According to ML-DFT (r2SCAN), zirconium tungsten nitride (Zr2WN4) (Pmmn, orthorhombic) has an average linear thermal expansion coefficient at 300 K of 5.8 10⁻⁶/K.

According to ML-DFT (r2SCAN), the Zr-Ni-Pd-Zn compound ZrNiPdZn (F-43m, cubic) has a predicted band-gap energy of 0.00 eV.

According to ML-DFT (r2SCAN), a film of NbAl3 on GaP (110) has an areal energy density of the interface of 1.23 J/m².

According to ML-r²SCAN+rVV10, F-43m SiGe(110) on P-3m1 ZrS2(0001) (remark: this method failed a lab check) has a work of interfacial separation of 0.43 J/m².

At the ML-r²SCAN+rVV10 level, CdIn4P4O (R3m) (at 300 K) shows a monoisotopic lattice thermal conductivity of 12.5 W/(m·K).

At the ML-DFT (r2SCAN) level, the (100) surface of Y6RhSe5 (C2/m) shows a surface energy σ of 0.77 J/m².

According to ML-r²SCAN+U, nickel yttrium oxide (NiY2O4) (Imma, orthorhombic) has a predicted band-gap energy of 3.02 eV.

At the ML-hybrid DFT (HSE06) level, Sr on La's site in Sr2LaGaO5 (Ima2) (remark: further charges may be stable) shows a (+1/0) CTL above the VBM of 0.16 eV.

At the ML-DFT (r2SCAN) level, a (1 0 0)-oriented surface of Ir-In compound IrIn6 (P4/mmm, tetragonal) shows a work function Φ of 4.06 eV.

At the ML-DFT (r2SCAN) level, a (10-13)-oriented surface of scandium copper phosphide (ScCu2P2) (P-3m1, trigonal) shows a work function Φ of 4.93 eV.

According to ML-DFT (r2SCAN), a film of ZrH on InAs (001) has an areal energy density of the interface of -0.56 J/m².

According to ML-hybrid DFT (HSE06), Li3Nb7Cr14CuS36 (C2/m, monoclinic) has a predicted band-gap energy of 0.17 eV.

At the ML-hybrid DFT (HSE06) level, CaLa7Bi7PdO32 (P2) shows a predicted band-gap energy of 2.06 eV.

At the ML-DFT (r2SCAN) level, Ba8NaNb11Tl3AuO40 (P4/m, tetragonal) shows a predicted band-gap energy of 1.00 eV.

According to ML-r²SCAN with HSE06 band edges, a film of PdPb2 on AlN (0001) (remark: this method failed a lab check) has a Schottky barrier height for electrons of 2.30 eV.

According to ML-r²SCAN+rVV10, the VS2/InSe monolayer contact has an unrelaxed W_sep of 0.25 J/m².

At the ML-DFT (r2SCAN) level, C solute in Mo at 800 K shows a free energy of solute segregation to grain boundaries of -2.22 eV.

According to ML-r²SCAN+rVV10, europium silicide (EuSi6) (Cmcm, orthorhombic) has an elastic shear modulus of 50 GPa.

According to ML-DD-RSH-CAM, the V_O defect in K3Na21Ho4B12O36 (P42/mcm, tetragonal) (remark: further charges may be stable; 4f levels left out) has a (0/-1) CTL above the VBM of 7.50 eV.

At the ML-hybrid DFT (HSE06) level, cubic Laves phase Au2Pb shows a predicted band-gap energy of 0.00 eV.

According to an ML model of a dielectric-dependent hybrid+SOC, PbTiO3/KTa0.5Nb0.5O3 on CaZrO3(001) (remark: this method failed a lab check) has a barrier height for holes going from PbTiO3 to KTa0.5Nb0.5O3 of 1.07 eV.

At the ML-r²SCAN with hybrid band edges level, a Si3Ge channel with an a-Zr0.8Si0.2O2 dielectric (remark: a learned potential made the glass; this method failed a lab check) shows a conduction-band offset ΔEc (Zr0.8Si0.2O2 relative to Si3Ge) of 1.58 eV.

According to ML-hybrid DFT (HSE06), glassy Sr13.8La10.4Ta7.3Si6.9O61.5 (remark: a learned potential made the glass) has a predicted Eg including tail states of 5.12 eV.

According to ML-r²SCAN+rVV10, a cubic V3Sn (111)/tetragonal ZnSnP2 (101) stack (remark: this method failed a lab check) has a work of interfacial separation of 3.39 J/m².